Machine-learning estimates for known or invented materials

According to ML-r2SCAN, CaSnO4 [P-1] (remark: without LO-TO splitting) has a top optical phonon of 868 cm-1. At the ML-PBE0 level, FeBO3 [R-3c] (remark: without LO-TO splitting) shows a top optical phonon of 1265 cm-1. According to ML-r2SCAN, Fe2Ag3B [P-3m1] (remark: without LO-TO splitting) has a top optical phonon of 587 cm-1. According to ML-r2SCAN, CaTiTeO6 [P2_1/c] (remark: without LO-TO splitting) has a top optical phonon of 780 cm-1. At the ML-HSE06 level, Nd2InAlO6 [P2_1/c] (remark: without LO-TO splitting) shows a top optical phonon of 692 cm-1. According to ML-r2SCAN, CaBiGeS4 [P4/nnc] (remark: without LO-TO splitting) has a top optical phonon of 391 cm-1. According to ML-r2SCAN, Sc3GaO4 [P3] (remark: without LO-TO splitting) has a top optical phonon of 617 cm-1. At the ML-r2SCAN level, Rb3Mo2O6F3 [P6_3/mmc] (remark: without LO-TO splitting) shows a top optical phonon of 956 cm-1.